Estimates, from a fitted model

# ML-estimated bulk modulus K [GPa]; ML-estimated average atomic volume [Å³]
Co₃Ge: 192 11.36
LaMnTe₃: 49.4 29.0
Sc6Si2Te3As6: 61 22.1
LaHO₂: 78 13.00
CeGa₂O₂: 91 16.43
Al₂Fe₃Ge₃O₁₂: 177 10.03
MnSSbO₆: 60 12.86
Sn(FeSb3)4: 92 22.3
KSbBr₄: 11.9 35.1
Cr₂SiO₅: 161 10.37
BaCa2V2O8: 78 13.84
SrAl2S4: 41.8 23.3
ScZn4Si2: 89 16.38
Ga₂Rh₉W₄: 260 14.18
CeAu₂Ge₁.₉₈Si₀.₀₂: 97 20.1
Ca₁.₀₁Sn₁.₀₁Fe₀.₀₁Si₀.₃₉₂Ir₀.₅₈₈O₅: 129 12.47
InH₃ (indium trihydride): 16.4 14.14